Values estimated by a neural network (not first-principles results)

Calculations on Y<sub>12</sub>MgCu<sub>7</sub>Ni<sub>3</sub> in Im-3 with ML-DFT-r2SCAN yield a heat of formation of -0.20 eV/atom.